Calculated results with some random noise added

Q: What does approximate r²SCAN give for B hopping between interstitial positions in ordered zinc-blende GeSi (No. 216) (q = +1)?
A: The 3D migration barrier is 0.56 eV.